{"formula": "Sr2ZnGe2SeS6", "sg": "#113", "case": "(100) facet, from the bulk band edges", "xc": "ML-HSE06", "VBM depth below vacuum [eV]": 6.92}
{"formula": "zirconium oxide ZrO5", "sg": "#63", "xc": "ML-r2SCAN+D4", "ΔEf [eV per atom]": -1.70}
{"formula": "Cs3Ti2Be3V3S13", "sg": "#115", "xc": "ML-HSEsol", "ΔEf [eV per atom]": -1.35}
{"formula": "thallium silver indium chloride TlAg2InCl6", "sg": "#146", "case": "300 K", "xc": "ML-r2SCAN+rVV10", "κL (isotopically pure) [W/m-K]": 0.37}